Estimates for ideal, clean interfaces

Task: estimate the ML-predicted r²SCAN+rVV10 result for tetragonal TiAl3(001)/α-Li2O(111) (remark: this method failed a lab check: work of separation).
Answer: ideal work of separation 0.81 J/m²

Q: What does ML-predicted r²SCAN+rVV10 give for cubic TiNiSn(110)/tetragonal SrWO4(001)?
A: The ideal work of separation is 0.86 J/m².